Estimates, from a fitted model

Columns: ML-estimated atomic volume [Å³]; ML-estimated formation enthalpy [eV/atom]
Th2S: 26.6, -1.30
As$_3$LuU: 21.4, -1.09
LiNpH$_2$SO$_7$: 11.75, -2.02
Er$_5$U$_3$Ni$_{16}$As$_{12}$: 15.37, -0.80
UOs2Pb4O12: 14.51, -1.66
Rb$_2$U(Br$_2$C)$_2$: 30.2, -1.21
Ag$_2$U$_2$Mo$_2$O$_{13}$: 14.46, -2.22
NpPt$_2$: 18.71, -0.88
Rb4UP2O10: 17.90, -2.76
ThAlH8O4F6 (space group P21/c): 9.61, -2.31
NaSrNpO4: 14.83, -3.07
Cs2URu3S6: 24.2, -1.08
SrThTeO$_6$: 15.14, -2.74
Cl$_4$H$_2$O$_{20}$U$_3$: 15.10, -1.35
K$_2$Ba$_4$USi$_4$O$_{16}$: 16.14, -3.24
SmGa3Th (space group I4mm): 22.8, -0.69
AcF$_3$: 15.34, -4.44
UMoBrO5: 17.96, -2.49
ThMg$_6$: 24.8, -0.03
URuGe: 18.21, -0.56
Cs2RbU2CoO9: 17.83, -2.75
UOs$_4$As$_{12}$: 17.90, -0.38
OUW: 15.31, -1.47
Na4USi8S6O10: 18.02, -2.23
Al0.99Sn0.01RuU: 18.17, -0.49
Pu$_5$O$_3$: 18.59, -2.29
KUF$_5$: 15.67, -3.79
Ba$_4$NpFe$_2$Se$_4$I$_8$: 34.7, -1.55
NaThAl$_5$O$_{12}$F: 11.18, -3.28